README: all listed values are machine-learned estimates of what the stated method would give and should not be cited as calculations or measurements. Some random noise has been added.

Our estimated HSE06 estimate of the complex binding energy (sum of the two neutral formation energies minus that of the neutral pair) for substitutional Mn on the Ge site adjacent to a single Ru interstitial in SiGe, ordered as zinc blende (the real alloy is random) is 2.2 eV.
With exchange and correlation described by estimated HSE06, the binding energy (neutral pair relative to its separate neutral parts, positive if bound) for zinc-blende ZnS with an extra B atom between lattice sites sitting right next to one Co atom in an interstitial position is 2.78 eV.
For the interfacial work of separation of Nb(110) on S-ended Ti2SC(0001) (211 MAX structure) with an amount of Mg equivalent to 1.00 ML trapped beneath the film (remark: not checked against measurements), estimated r2SCAN yields 2.02 J/m2.
Method: estimated HSE06; property: binding energy (separated minus paired, all defects neutral); structure: Ba substituting for Ge and substitutional Br on the Si site side by side in SiGe; value: 3.5 eV.
Going by estimated HSE06, the pair binding energy (neutral charge states, negative if unbound) for the first-neighbour pair formed by Y at a site normally held by Be and Cr on the Be sublattice in BeO should be 0.6 eV.
Estimated r2SCAN puts the segregation energy (dopant energy at the best interface site minus that inside the semiconductor) for a single Ru interstitial in the interfacial region of Hf5Si3/Ge(111) (remark: an idealized interface) at -2.7 eV.
The estimated HSE06 functional places the binding energy (separated minus paired, all defects neutral) for substitutional Zn on the Mo site next to substitutional C on the S site in monolayer MoS2 at about 1.77 eV.
Turning to an extra Pt atom between lattice sites sitting between the Mo3Si film and the Si(110) surface (remark: an idealized interface), the estimated r2SCAN segregation energy (dopant energy at the best interface site minus that inside the semiconductor) amounts to -3.2 eV.
At the estimated HSE06 level, the neutral complex binding energy for the nearest-neighbour configuration of the Zn_i defect and Co substituting for Zn in ZnS is about 1.5 eV.
This section concerns N at an interstitial site placed at the Ca5Ge3-on-Si(001) interface (remark: an idealized interface), whose best-site segregation energy in estimated r2SCAN is -2.08 eV.
The film-substrate work of separation (including relaxation, with the impurity remaining on the surface where it is more stable) that estimated r2SCAN+rVV10 assigns to AgMg(110) on ZnTiO3(0001) (ilmenite structure) with S impurities at 9.0e14 cm⁻² trapped beneath the film (remark: this method failed a lab check: a work of adhesion's change between two substrates) is 1.60 J/m2.
Note that the estimated r2SCAN segregation energy (energy change on moving the dopant from inside the semiconductor to its most stable interface site) for interstitial B at the plane of contact between WN (WC type) and Si(110) (remark: an idealized interface) is -3.18 eV.
Based on estimated HSE06, the total binding energy for a cluster of one In and one B substituted next to a vacancy in silicon (remark: all defects neutral) is estimated at 2.51 eV.
The value we adopt for the estimated HSE06 trap binding energy (last interstitial only, all species neutral, positive if trapped) of the defect in Ge (Fd-3m) made by adding interstitial Ti to the vacancy-dopant cluster S3V is 2.4 eV.
Q: What is the estimated r2SCAN bulk-to-interface transfer energy (dopant energy at the best interface site minus that in the semiconductor) for one Zn atom in an interstitial position located at the Si(001)/HfRh boundary (remark: an idealized interface)? A: -1.9 eV.
The estimated HSE06 prediction for the pairwise binding energy of a defect pair in rutile GeO2 with a single Sb atom replacing Ge next to one Pd atom in an interstitial position (remark: all defects neutral) is about 0.5 eV.
